Machine-learning estimates, not calculations

Calculations on interstitially diffusing Cu carrying total charge +2 in SiC in F-43m (3C) with ML-estimated HSE06 yield a diffusion barrier of 1.93 eV.
Calculations on Si on the O sublattice and Na substituting for Hf side by side in baddeleyite-type HfO2 with ML-estimated HSE06 yield a complex binding energy for total charge -3 of 0.95 eV.
With ML-HSE06, we obtain for Mg on Hf's site next to Ti on Zr's site in HfZrO4 in Pc (an ordered alloy) (remark: shallow levels aren't counted) a E(-2/-3) − E_VBM of 4.19 eV.
With ML-estimated HSE06, we obtain for the zirconium vacancy next to a manganese atom at an interstitial site in baddeleyite (ZrO2) (remark: shallow levels aren't counted) a +1/0 ionization level above the VBM of 1.63 eV.
With surrogate HSE06, we obtain for O at a Ga site beside substitutional Ni on the Ga sublattice in β-Ga2O3 (remark: shallow levels aren't counted) a 0/-1 ionization level above the VBM of 2.83 eV.
Calculations on the Ag_In substitutional defect next to the S-on-O substitution in bixbyite In2O3 with ML-HSE06 yield an association energy for Ag_In(0) + S_O(+2) → Ag_In–S_O(+2) of 3.19 eV.
Calculations on C on Ga's site next to interstitial Li in wurtzite GaN in P63mc with surrogate HSE06 (remark: shallow levels aren't counted) yield a thermodynamic +1/0 level above the valence band of 2.9 eV.
Calculations on Ar migration by the interstitial mechanism in AlN in P63mc (wurtzite, charge 0) with estimated r2SCAN yield a migration energy of 1.08 eV.
With ML-predicted r2SCAN, we obtain for the Ge_Zn–V_Zn complex carrying total charge 0 in wurtzite ZnO an activation energy for migration of 1.7 eV.
With surrogate HSE06, we obtain for carbon on the oxygen site paired with carbon on the oxygen site in theta-Al2O3 in C2/m an energy gain upon C_O(0) + C_O(+2) → C_O–C_O(+2) of 4.53 eV.